Output of a DFT surrogate for real and hypothetical materials (not simulated directly).

When Fe1 Pd5 Ru2 [I4/mmm] is calculated with ML-DFT (r2SCAN), the universal anisotropy index is 0.60.